a-Ta$_{0.56}$Si$_{0.44}$O$_{2.28}$; ML-r²SCAN+rVV10 (remark: a learned potential made the glass); E$_{form}$: -2.99 eV per atom
amorphous Ge22In19Se59; ML-r²SCAN+rVV10 (remark: a learned potential made the glass); E$_{form}$: -0.36 eV per atom
a-Zr$_{0.02}$Sb$_{0.44}$Te$_{0.06}$Se$_{0.48}$; ML-r²SCAN+rVV10 (remark: a learned potential made the glass); E$_{form}$: -0.17 eV per atom
a-Ge$_{0.37}$Si$_{0.05}$Se$_{0.58}$; ML-r²SCAN+rVV10 (remark: a learned potential made the glass); E$_{form}$: -0.19 eV per atom